Machine-learning estimates, not calculations

## c-indium oxide, S–vacancy defect pair (S_O–V_O)
ML-predicted HSE06 hybrid DFT results
binding energy E_b (positive means attraction) for S_O•• + V_O•• ⇌ (S_O–V_O)••••: -0.64 eV

## beta-silicon nitride, Al–Fe defect pair (Al_Si–Feᵢ)
surrogate HSE06 hybrid DFT results
binding energy E_b (positive means attraction) for Al_Si′ + Feᵢ• ⇌ (Al_Si–Feᵢ)×: 0.86 eV

## silicon-I, Co–N defect pair (Coᵢ–Nᵢ)
surrogate HSE06 hybrid DFT results
binding energy E_b (positive means attraction) for E_F = E_v + E_g/2: 1.27 eV

## tetragonal strontium titanate, Fe–vacancy defect pair (Fe_Ti–V_Sr)
surrogate HSE06 hybrid DFT results
binding energy E_b (positive means attraction) for Fe_Ti• + V_Sr× + h⁺ ⇌ (Fe_Ti–V_Sr)••: 0.46 eV

## diamond-cubic germanium (Fd3̄m, No. 227), H–N defect pair (Hᵢ–Nᵢ)
ML-estimated HSE06 hybrid DFT results
binding energy E_b (positive means attraction) for neutral pair from neutral constituents: 2.36 eV

## α-quartz silica, Sr–F defect pair (Sr_Si–Fᵢ)
ML-predicted HSE06 hybrid DFT results
binding energy E_b (positive means attraction) for Sr_Si′′ + Fᵢ′ ⇌ (Sr_Si–Fᵢ)′′′: -0.62 eV

## BN (F-43m), Re on B's site next to S on N's site
ML-predicted HSE06 hybrid DFT results
binding energy E_b (positive means attraction) for Re_B• + S_N• ⇌ (Re_B–S_N)••: -0.93 eV

## rutile germanium dioxide (P4₂/mnm, No. 136), Sr–Fe defect pair (Sr_Ge–Feᵢ)
ML-estimated HSE06 hybrid DFT results
binding energy E_b (positive means attraction) for Sr_Ge× + Feᵢ•• ⇌ (Sr_Ge–Feᵢ)••: 1.84 eV

## cubic calcium fluoride, Cl–Na defect pair (Cl_F–Naᵢ)
surrogate HSE06 hybrid DFT results
binding energy E_b (positive means attraction) for Cl_F× + Naᵢ• ⇌ (Cl_F–Naᵢ)•: 0.27 eV

## Cu2O (Pn-3m), As on Cu's site next to F on O's site
ML-predicted HSE06 hybrid DFT results
binding energy E_b (positive means attraction) for As_Cu• + F_O′ ⇌ (As_Cu–F_O)×: 1.3 eV

## orthorhombic disilicon dinitride oxide (Si₂N₂O) (Cmc2₁, No. 36), P–Cr defect pair (P_Si–Crᵢ)
estimated HSE06 hybrid DFT results
binding energy E_b (positive means attraction) for P_Si′ + Crᵢ′ ⇌ (P_Si–Crᵢ)′′: 2.03 eV

## 4H-silicon carbide (P6₃mc, No. 186), Zn–O defect pair (Zn_C–Oᵢ)
ML-predicted HSE06 hybrid DFT results
binding energy E_b (positive means attraction) for Zn_C• + Oᵢ• ⇌ (Zn_C–Oᵢ)••: 1.72 eV